# Learned estimates of DFT results (not calculations)

monoclinic C5H13ClN2O2S (space group P21/m, monoclinic)
functional: ML-r2SCAN+rVV10
elastic stiffness constant C12: 12 GPa

Y5RhAu9 (space group Cm)
functional: ML-r2SCAN meta-GGA
average elastic wave velocity v_m: 1.90 km/s

monoclinic Cs5SrNbP4 (space group Cc, monoclinic)
functional: ML-r2SCAN+rVV10
atomization energy per atom with SOC: 3.19 eV per atom

hexagonal VNiGa (space group P63/mmc, hexagonal)
functional: ML-r2SCAN meta-GGA
minimum unscreened plasma energy over polarizations: 2.54 eV

monoclinic BiAg11Ga (space group C2/m, monoclinic)
functional: ML-r2SCAN meta-GGA
reflectance (λ = 650 nm): 76.8 %

triclinic MnSiP5 (space group P-1, triclinic)
functional: ML-r2SCAN meta-GGA
electron-polaron binding energy E_b: 7 meV

(10-10)-oriented hexagonal TbN5 surface (space group P6/mmm, hexagonal)
functional: ML-r2SCAN meta-GGA
tensile surface stress τ averaged over in-plane directions: 0.39 N/m

CaGa2Mg4 (space group P42/mnm)
functional: ML-r2SCAN meta-GGA
imaginary dielectric function ε_2 (interband only) at 1 eV: 42.5

CaO3Sc2 (space group P6/mmm)
functional: ML-r2SCAN meta-GGA
imaginary dielectric function ε_2 (interband only) at 1.5 eV: 5.96

Mo2As3 (space group C2/m)
functional: ML-r2SCAN meta-GGA
Pugh's ratio B/G: 1.64

orthorhombic Sc2SrSi (space group Amm2, orthorhombic)
functional: ML-r2SCAN meta-GGA
reflectance (λ = 550 nm): 45.2 %

P63/mmc Co(0001) on I41/amd Sn(110)
functional: ML-r2SCAN+rVV10
work function difference (Co minus Sn): 0.53 eV

BaY2S4 (space group Pnma), at 300 K
functional: ML-r2SCAN+rVV10
median v_g (heat carriers): 2.49 km/s

orthorhombic La5Si2Te2 (space group Cmce, orthorhombic)
functional: ML-r2SCAN+rVV10
bulk modulus: 55 GPa

monoclinic ZrTe2I2 (space group C2/m, monoclinic)
functional: ML-r2SCAN+rVV10
phonon free energy at 600 K: -234 meV atom⁻¹

interface of GaAs with Al0.9375Ga0.0625As0.25P0.75 grown on GaAs0.4375P0.5625(001)
functional: ML-HSE06 + spin-orbit coupling
estimated band gap E_g of Al0.9375Ga0.0625As0.25P0.75: 2.09 eV